Estimated by a model fitted to DFT

We ran ML-estimated HSE06 on the Br-Ge pair (Br_O–Ge_Al) in alpha-Al2O3 (R-3c, rhombohedral) and found that its binding energy Eb (Br_O′ + Ge_Al′′′ → (Br_O-Ge_Al)′′′′, energy released on pairing) is 1.22 eV.

We ran ML-HSE06 on the Mg-Re pair (Mg_Hf–Re_Hf) in o-HfO2 (Pca2_1, orthorhombic) and found that its binding energy Eb (neutral defects, energy released on pairing) is 5.19 eV.

When diffusion of interstitial Zr in rutile SnO2 (P4_2/mnm, tetragonal) (q = +3) is calculated with ML-predicted HSE06, the migration barrier is 1.24 eV.

When the H-K pair (H_i–K_i) in alpha-quartz SiO2 (P3_221, trigonal) is calculated with ML-HSE06, the binding energy Eb (EF at the VBM, energy released on pairing) is -0.99 eV.

We ran ML-estimated r2SCAN on diffusion of interstitial Pt in β-Si3N4 (P6_3/m, hexagonal) (q = +2) and found that its migration barrier is 0.68 eV.

We ran surrogate HSE06 on the C-N pair (C_Zr–N_O) in baddeleyite (ZrO2) and found that its binding energy Eb (C_Zr× + N_O••• → (C_Zr-N_O)•••, energy released on pairing) is 3.52 eV.

We ran ML-estimated HSE06 on the C-F pair (C_Ca–F_i) in cubic CaF2 (remark: shallow levels aren't counted) and found that its charge-state transition level (3+/2+) referenced to the VBM is 0.07 eV.

When the N-vacancy pair (N_S–Va_Mo) in 2H-MoS2 (P6_3/mmc, hexagonal) is calculated with estimated HSE06, the binding energy Eb (N_S′ + Va_Mo′ → (N_S-Va_Mo)′′, energy released on pairing) is -0.14 eV.

We ran surrogate HSE06 on Cu on Ga's site next to Hf on Ga's site in β-Ga2O3 (C2/m) and found that its binding energy Eb (Cu_Ga• + Hf_Ga• → (Cu_Ga-Hf_Ga)••, energy released on pairing) is -0.21 eV.

When Al on C's site next to interstitial Cl in 4H-SiC (P63mc) is calculated with ML-predicted HSE06, the binding energy Eb (Al_C× + Cl_i• → (Al_C-Cl_i)•, energy released on pairing) is 1.05 eV.

We ran ML-predicted HSE06 on the F-Mn pair (F_O–Mn_Mg) in magnesium oxide (MgO) (Fm-3m, cubic) (remark: shallow levels aren't counted) and found that its charge-state transition level (+/0) referenced to the VBM is 5.03 eV.

We ran surrogate HSE06 on the As-vacancy pair (As_Zn–Va_Zn) in wurtzite ZnO (P6_3mc, hexagonal) and found that its binding energy Eb (As_Zn••• + Va_Zn′ → (As_Zn-Va_Zn)••, energy released on pairing) is 2.17 eV.

When diffusion of the K_Ga-Va_Ga complex in wurtzite GaN (P6_3mc, hexagonal) (q = -5) is calculated with surrogate r2SCAN, the migration barrier is 2.44 eV.

We ran ML-predicted HSE06 on C on Cd's site next to interstitial C in zinc-blende CdTe (F-43m) and found that its binding energy Eb (neutral defects, energy released on pairing) is 1.7 eV.

When Ga on O's site next to W on In's site in bixbyite In2O3 (Ia-3) is calculated with ML-predicted HSE06 (remark: shallow levels aren't counted), the charge-state transition level (2+/+) under the CBM is 0.1 eV.

When diffusion of interstitial In in wurtzite BeO (P6_3mc, hexagonal) (q = +1) is calculated with ML-estimated r2SCAN, the migration barrier is 1.09 eV.

When the Sc-Fe pair (Sc_La–Fe_i) in A-type La2O3 is calculated with surrogate HSE06 (remark: shallow levels aren't counted), the charge-state transition level (+/0) referenced to the VBM is 3.47 eV.

We ran ML-estimated HSE06 on the Ca-Co pair (Ca_Y–Co_i) in cubic Y2O3 (Ia-3, cubic) and found that its binding energy Eb (Ca_Y′ + Co_i× → (Ca_Y-Co_i)′, energy released on pairing) is 0.18 eV.

When the As-S pair (As_Al–S_N) in wurtzite AlN (P6_3mc, hexagonal) is calculated with ML-estimated HSE06 (remark: shallow levels aren't counted), the charge-state transition level (3+/+) referenced to the VBM is 2.2 eV.

When the Ta-Mn pair (Ta_W–Mn_i) in tungstenite (WS2) (P6_3/mmc, hexagonal) is calculated with ML-predicted HSE06 (remark: shallow levels aren't counted), the charge-state transition level (+/0) under the CBM is 0.34 eV.

When C on O's site next to Ti on Ge's site in alpha-quartz GeO2 (P3121) is calculated with estimated HSE06, the binding energy Eb (C_O× + Ti_Ge× → (C_O-Ti_Ge)×, energy released on pairing) is -0.44 eV.

We ran ML-HSE06 on diffusion of interstitial Ta in zinc-blende AlAs (F-43m, cubic) (q = 0) and found that its migration barrier is 1.92 eV.

We ran surrogate HSE06 on the As-S pair (As_Si–S_Ge) in zinc-blende Si0.5Ge0.5 (ordered alloy phase) and found that its binding energy Eb (As_Si• + S_Ge× → (As_Si-S_Ge)•, energy released on pairing) is 1.09 eV.

We ran ML-HSE06 on the Si-Mn pair (Si_N–Mn_i) in h-BN and found that its binding energy Eb (Si_N• + Mn_i• → (Si_N-Mn_i)••, energy released on pairing) is 1.48 eV.

When N on O's site next to Na on Sc's site in bixbyite Sc2O3 is calculated with surrogate HSE06 (remark: shallow levels aren't counted), the charge-state transition level (0/−) referenced to the VBM is 2.57 eV.

We ran ML-HSE06 on diffusion of interstitial Hf in ordered zinc-blende In0.5Ga0.5As (P-4m2, tetragonal) (q = +1) and found that its migration barrier is 1.32 eV.

We ran ML-HSE06 on the Ta-Te pair (Ta_Hf–Te_O) in ordered Hf0.5Zr0.5O2 (Pc, monoclinic) (ordered alloy phase) and found that its binding energy Eb (Fermi level at the host's own trapped hole's level, energy released on pairing) is -0.77 eV.

We ran surrogate HSE06 on Al on Ge's site next to Cd on Ge's site in diamond-cubic Ge (Fd-3m) and found that its binding energy Eb (Al_Ge′ + Cd_Ge′′ + h⁺ → (Al_Ge-Cd_Ge)′′, energy released on pairing) is -0.35 eV.